Machine-learning estimates, not calculations

Crystal & System & Method & Binding energy (positive if they attract) (Ga_N(+2) + Sn_Al(+1) → Ga_N–Sn_Al(+3)) [eV] \\
\hline
w-AlN & N-site Ga paired with Al-site Sn & estimated hybrid DFT (HSE06) & -0.37 \\